| Crystal | Method | Remark | Electron barrier [eV] |
|---|---|---|---|
| Pm-3m SmRh(110) on P2/c YTaO4(010) | ML-r2SCAN+rVV10 with HSE06 band edges | this method failed a lab check; 4f levels left out | 0.7 |
| Pm-3m YPt3(100) on Fd-3m La2Hf2O7(110) | ML-r2SCAN+rVV10 with HSE06 band edges | this method failed a lab check | 2.4 |
| I4/mmm Y2BiO2(101) on Pn-3m Cu2O(111) | ML-r2SCAN+rVV10 with HSE06 band edges | this method failed a lab check | 0.7 |
| Fm-3m Cu(100) contact on C2/c Li3TaO4(001) | ML-r2SCAN+rVV10 with HSE06 band edges | this method failed a lab check | 2.0 |
| Im-3m W(110) contact on Pmna PdP2O6(210) | ML-r2SCAN+rVV10 with HSE06 band edges | this method failed a lab check | 2.5 |
| P63/mmc Nb2AlC(0001) on I41/amd ThSiO4(110) | ML-r2SCAN+rVV10 with HSE06 band edges | this method failed a lab check | 1.9 |
| I4/mcm CuAl2(110) contact on P4_2/mnm GeO2(100), lattice match 2 | ML-r2SCAN+rVV10 with HSE06 band edges | this method failed a lab check | -0.2 |
| P4/mmm TiAl(101) contact on Fd-3m La2Zr2O7(110) | ML-r2SCAN+rVV10 with HSE06 band edges | this method failed a lab check | 1.6 |
| Fm-3m Ni(111) contact on Pmc2_1 AlGaN2(010) [wurtzite (10-10)] | ML-r2SCAN+rVV10 with HSE06 band edges | this method failed a lab check | 2.2 |
| Fm-3m Co2FeGa(111) on Pnma SrSnO3(010) | ML-r2SCAN+rVV10 with HSE06 band edges | this method failed a lab check | 0.7 |
| P4/mmm FeNi(001) contact on P2_13 RuSi(100) | ML-r2SCAN+rVV10 with HSE06 band edges | this method failed a lab check | 0.4 |
| Fm-3m Ag(100) contact on Fm-3m Li2O(111) | ML-r2SCAN+rVV10 with HSE06 band edges | this method failed a lab check | 4.6 |
| Pm-3m RuAl(110) on Cmc21 Bi2GeO5(110) | ML-r2SCAN+rVV10 with HSE06 band edges | this method failed a lab check | 0.8 |
| Fm-3m Au(100) contact on P-3m1 SrZn2P2(0001) | ML-r2SCAN+rVV10 with HSE06 band edges | this method failed a lab check | 0.8 |
| Pbam Ru5Si3(100) contact on I4/mcm Ba3TiS5(001) | ML-r2SCAN+rVV10 with HSE06 band edges | this method failed a lab check | 0.7 |
| Pm-3m TiIr3(110) on Fd-3m CoAl2O4(110), fit 2 | ML-r2SCAN+rVV10 with HSE06 band edges | this method failed a lab check | 2.9 |
| P6_3/mmc Zr2InN(0001) contact on Fd-3m ZnGa2O4(100) | ML-r2SCAN+rVV10 with HSE06 band edges | this method failed a lab check | 0.3 |
| Pm-3m PdCu3(100) on P63/m Si3N4(10-10) | ML-r2SCAN+rVV10 with HSE06 band edges | this method failed a lab check | 4.0 |
| R-3m PtCoO2(01-12) on Pnnm RuP2(010) | ML-r2SCAN+rVV10 with HSE06 band edges | this method failed a lab check | -0.1 |
| Fm-3m Ca(110) contact on P3_121 GaPO4(0001) | ML-r2SCAN+rVV10 with HSE06 band edges | this method failed a lab check | 1.0 |
| Cmcm NbB(010) contact on P2_1/c P2S3(010) | ML-r2SCAN+rVV10 with HSE06 band edges | this method failed a lab check | 1.6 |
| Cmcm ZrGe2(010) on F-43m BAs(110) | ML-r2SCAN+rVV10 with HSE06 band edges | this method failed a lab check | 1.5 |
| I-4 Zr3Te(110) contact on R-3m CuGaO2(01-12) | ML-r2SCAN+rVV10 with HSE06 band edges | this method failed a lab check | 0.6 |
| Fd-3m LaRu2(111) contact on Pm-3m Ca3BiN(110) | ML-r2SCAN+rVV10 with HSE06 band edges | this method failed a lab check | 0.4 |
| Pm-3m RuAl(110) on F-43m ScPdSb(110), fit 2 | ML-r2SCAN+rVV10 with HSE06 band edges | this method failed a lab check | 0.4 |
| P6_3/mmc La(0001) contact on R-3m Bi2S3(0001) | ML-r2SCAN+rVV10 with HSE06 band edges | this method failed a lab check | -0.5 |
| Fm-3m Al(110) contact on R-3m KLaTe2(0001), lattice match 3 | ML-r2SCAN+rVV10 with HSE06 band edges | this method failed a lab check | 1.9 |
| Pm-3m LaMg(100) on R-3m Sr2NI(10-11) | ML-r2SCAN+rVV10 with HSE06 band edges | this method failed a lab check | 0.4 |
| P-3m1 Co2AlSi2(01-11) contact on R-3m KLaS2(10-14) | ML-r2SCAN+rVV10 with HSE06 band edges | this method failed a lab check | 1.1 |
| Pnnm CuSe2(010) contact on I-42m Zr3GeO8(101) | ML-r2SCAN+rVV10 with HSE06 band edges | this method failed a lab check | 3.6 |
| Fm-3m TaN(100) on F-43m NbFeSb(100) | ML-r2SCAN+rVV10 with HSE06 band edges | this method failed a lab check | 0.5 |
| P-6m2 WC(10-10) on Pm-3m KZnF3(100) | ML-r2SCAN+rVV10 with HSE06 band edges | this method failed a lab check | 4.0 |